Formula, Space group, Theory, Remark, Result
β-Al0.75In0.25GaO3/β-Al0.25In0.5Ga1.25O3 on β-Al0.25In0.25Ga1.5O3(010), -, an ML model of a dielectric-dependent hybrid + SOC, this method failed a lab check, valence band step from the second layer to the first layer -0.11 eV
Ag2BaSiSe3S, "P1, no. 1", ML-HSE, -, high-frequency dielectric constant ε∞ 5.99
Pt2LaSi2, "P213, no. 198", ML-r²SCAN, -, electrical resistivity at 300 K 44.1 μΩ·cm
"In0.1875Al0.125Ga0.6875As0.75P0.25–Al0.4375Ga0.5625Sb heterointerface, pseudomorphic on Ge(110)", -, ML-HSE06 + SOC, this method failed a lab check, conduction band step from the first layer to the second layer -0.20 eV